Learned estimates of DFT results for real and hypothetical materials (not simulated directly):

Within ML-DFT (r2SCAN), Ba3O6PdSr (space group R-3c) is found to have a vibrational free energy (100 K) of 45.0 meV/atom.